Values estimated by a neural network (not calculations).

Q: What does ML-r²SCAN on a learned potential's paths give for interstitial barium (Ba_i) diffusion in K2Ba(O2)2 (space group No. 139) (ion charge: 2, path: the easiest)?
A: The Em is 0.6 eV.

Task: estimate the ML-r²SCAN on a learned potential's paths result for vacancy-mediated tin self-diffusion in ordered TiSn0.5Si0.5 (space group No. 11) (path: the easiest).
Answer: Em 0.6 eV

Q: What does ML-HSE06 on a learned potential's paths give for vacancy-mediated hydrogen self-diffusion in LaSiN2H (space group No. 29) (ion charge: 2, path: the easiest)?
A: The Em is 1.1 eV.

Task: estimate the ML-HSE06 on a learned potential's paths result for vacancy-mediated bromine self-diffusion in Nd3Si2S8Br (space group No. 15) (ion charge: -1, path: the easiest).
Answer: Em 1.6 eV

Task: estimate the ML-HSE06 on a learned potential's paths result for vacancy-mediated manganese self-diffusion in manganese phosphide (MnP2) (space group No. 14) (ion charge: 2, path: the easiest).
Answer: Em 2.6 eV

Task: estimate the ML-r²SCAN on a learned potential's paths result for interstitial thallium (Tl_i) diffusion in cesium thallium tin sulfide (CsTl3Sn4S6) (space group No. 146) (ion charge: 3, path: the easiest).
Answer: Em 0.3 eV

Q: What does ML-HSE06 on a learned potential's paths give for Ga migration by the vacancy mechanism in Ba3Sr2Ga2Ge2S7 (space group Pbca) (charge: 1, path: the easiest)?
A: The Em is 1.4 eV.

Task: estimate the ML-r²SCAN on a learned potential's paths result for vacancy-mediated oxygen self-diffusion in GeO2 (space group No. 136) (path: the easiest).
Answer: Em 1.8 eV